Predictions of a model fitted to DFT for known or invented materials.

* AlInB2Sb4 (space group #1): ML-HSEsol, of the electrons alone, at long wavelengths refractive index anisotropy (Δn) 0.120
* ErTaO4 (space group #13): ML-HSE06, of the electrons alone, at long wavelengths refractive index anisotropy (Δn) 0.083
* Na3CaFe2(PO4)3 (space group #167): ML-HSE06 refractive index anisotropy (Δn) 0.013
* Cs8Ga27Sb19 (space group #146): ML-r²SCAN, of the electrons alone, at long wavelengths refractive index anisotropy (Δn) 0.091
* CuMo(PO4)2 (space group #11): ML-HSE06 refractive index anisotropy (Δn) 0.174
* MgHgZn2Te4 (space group #121): ML-HSE06 refractive index anisotropy (Δn) 0.019
* GaTa2O6 (space group Cmmm): ML-r²SCAN0, of the electrons alone, at long wavelengths refractive index anisotropy (Δn) 0.627
* CuSnO3 (space group #9): ML-HSE06, on the structure from r²SCAN+U, of the electrons alone, at long wavelengths refractive index anisotropy (Δn) 0.133
* Cd4BeSe5 (space group #82): ML-HSE06 refractive index anisotropy (Δn) 0.009
* Mg2ZnNiO4 (space group #1): ML-r2SCAN refractive index anisotropy (Δn) 0.023
* Cs2ZnCl4 (space group Pnma): ML-HSE06 refractive index anisotropy (Δn) 0.015
* MgSe (space group F-43m): ML-r²SCAN and r²SCAN+rVV10 refractive index anisotropy (Δn) 0.000
* Na4GeTe4 (space group #2): ML-HSE06 refractive index anisotropy (Δn) 0.076
* K6BaCa2Os3O12 (space group P21): ML-r²SCAN+U and HSE06 refractive index anisotropy (Δn) 0.143
* ZnIn2O4 (space group #62): ML-r²SCAN, of the electrons alone, at long wavelengths refractive index anisotropy (Δn) 0.039
* NaGaSO5 (space group #15): ML-r²SCANh, of the electrons alone, at long wavelengths refractive index anisotropy (Δn) 0.034
* BeZn3Te4 (space group #121): ML-r²SCANh, of the electrons alone, at long wavelengths refractive index anisotropy (Δn) 0.003
* Sr3TaON3 (space group #160): ML-r²SCAN, of the electrons alone, at long wavelengths refractive index anisotropy (Δn) 0.045
* CaBi2F12 (space group #2): ML-HSE06 refractive index anisotropy (Δn) 0.014
* perovskite TbVO3 (space group #62): ML-r²SCANh, of the electrons alone, at long wavelengths refractive index anisotropy (Δn) 0.058
* SrZnBe2(BO3)2F2 (space group #147): ML-HSE06, of the electrons alone, at long wavelengths refractive index anisotropy (Δn) 0.071
* Na3SrNb2(PO4)3 (space group #2): ML-HSE06, on the structure from r²SCAN+U, of the electrons alone, at long wavelengths refractive index anisotropy (Δn) 0.097
* InHgP5S14O (space group #164): ML-HSE06 refractive index anisotropy (Δn) 0.319
* Ca2MgMoN4 (space group #31): ML-r2SCAN refractive index anisotropy (Δn) 0.104
* Fe4V2O9 (space group #165): ML-HSE06, on the structure from r²SCAN+U, of the electrons alone, at long wavelengths refractive index anisotropy (Δn) 0.145
* BaZn3O4 (space group #121): ML-r²SCAN and r²SCAN+rVV10 refractive index anisotropy (Δn) 0.014
* Ag10MoPdF16 (space group #8): ML-HSE06 refractive index anisotropy (Δn) 0.124
* TeMoO6 (space group #19): ML-HSE06 refractive index anisotropy (Δn) 0.122
* K4Sc15Ag3S26 (space group Cm): ML-HSE06 refractive index anisotropy (Δn) 0.110
* Mn(PoO4)F (space group C2/c): ML-HSE06 refractive index anisotropy (Δn) 0.317
* C15H18O5 (space group #4): ML-r2SCAN refractive index anisotropy (Δn) 0.130
* CaB2S4 (space group #9): ML-r2SCAN refractive index anisotropy (Δn) 0.160